ML estimates for materials that may not exist (not calculations)

strontium platinum oxide (Sr6Pt5O15) (R32), absolute temperature 300 K; ML-r2SCAN+U; lattice thermal conductivity: 1.9 W/(m·K)